Properties predicted by machine learning for real and hypothetical materials:

1. Mg6AsPN2 (I-42m): ML-r²SCAN+rVV10 electron effective mass m* 0.31 mₑ